Estimated by a model fitted to DFT

compound; method; remark; result
tetragonal Zr5Te4(100) on a cubic K2SiF6(110) substrate; estimated r²SCAN+rVV10; this method failed a lab check: work of separation; interface separation energy 0.26 J/m^2
orthorhombic FeAl3Si2(001) on a chalcopyrite-type CuPN2(101) substrate; estimated r²SCAN+rVV10; this method failed a lab check: work of separation; interface separation energy 3.14 J/m^2
hexagonal K3Bi(0001) on a trigonal SrSb2O6(11-20) substrate; estimated r²SCAN+rVV10; -; interface separation energy 0.84 J/m^2
orthorhombic CaAg(001) on a tetragonal AgIn5Se8(001) substrate; estimated r²SCAN+rVV10; this method failed a lab check: work of separation; interface separation energy 1.53 J/m^2
body-centered cubic Nb(110) on a hexagonal Hf(0001) substrate; estimated r²SCAN+rVV10; -; interface separation energy 4.18 J/m^2
orthorhombic MgSiN2(100) on a rhombohedral AgInO2(01-12) substrate; estimated r²SCAN+rVV10; -; interface separation energy 1.74 J/m^2
hexagonal Hf5Ge3(10-10) on a tetragonal BaTiO3(110) substrate; estimated r²SCAN+rVV10; this method failed a lab check: work of separation; interface separation energy 2.58 J/m^2
cubic Ir(111) on a H-phase Ti2AlN(0001) substrate; estimated r²SCAN+rVV10; -; interface separation energy 6.52 J/m^2
orthorhombic Zr2Se(100) on a face-centered cubic Rh(110) substrate; estimated r²SCAN+rVV10; -; interface separation energy 3.67 J/m^2
monoclinic Ni3Sn4(001) on a tetragonal CuAu(101) substrate; estimated r²SCAN+rVV10; -; interface separation energy 2.16 J/m^2
tetragonal MoO2(101) on an orthorhombic CaNb2O4(010) substrate; estimated r²SCAN+rVV10; this method failed a lab check: work of separation; interface separation energy 1.92 J/m^2
cubic TaN(100) on a tetragonal TaTe4(100) substrate; estimated r²SCAN+rVV10; -; interface separation energy 1.04 J/m^2
tetragonal V8N(110) on a tetragonal SrS2(001) substrate; estimated r²SCAN+rVV10; this method failed a lab check: work of separation; interface separation energy 3.68 J/m^2
I4/mmm Pt2Si(101) on Pnma Nd2S3(101); estimated r²SCAN+rVV10; this method failed a lab check: work of separation; interface separation energy 1.09 J/m^2
monoclinic Pd5B2(100) on a hexagonal WS2(0001) substrate; estimated r²SCAN+rVV10; this method failed a lab check: work of separation; interface separation energy 1.13 J/m^2
cubic YB12(110) on a cubic CuI(110) substrate; estimated r²SCAN+rVV10; this method failed a lab check: work of separation; interface separation energy 1.3 J/m^2
Ni(111)/NiGe(111); estimated r²SCAN+rVV10; this method has passed no lab check, and failed one on pairs that react; work of interfacial separation per unit area 3.48 J/m^2
cubic GaAs(110) on a ReO3-type UO3(110) substrate; estimated r²SCAN+rVV10; -; interface separation energy 0.97 J/m^2
Pm-3m ThRh3(100) on Pmn21 Te2SO7(010); estimated r²SCAN+rVV10; this method failed a lab check: work of separation; interface separation energy 0.87 J/m^2
WC-type ZrTe(10-11) on an orthorhombic Sr2Si(100) substrate; estimated r²SCAN+rVV10; this method failed a lab check: work of separation; interface separation energy 1.09 J/m^2
P63/mmc AuSn(10-11) on Fm-3m Ni(110); estimated r²SCAN+rVV10; -; interface separation energy 3.2 J/m^2
Fm-3m Ag(111) on R-3 SbI3(01-12); estimated r²SCAN+rVV10; this method failed a lab check: work of separation; interface separation energy 0.7 J/m^2
tetragonal Hf3Ge2(100) on a tetragonal Ba3SiO5(001) substrate; estimated r²SCAN+rVV10; this method failed a lab check: work of separation; interface separation energy 1.76 J/m^2
cubic LaPt2(100) on a tetragonal Pt2Si(112) substrate; estimated r²SCAN+rVV10; -; interface separation energy 3.22 J/m^2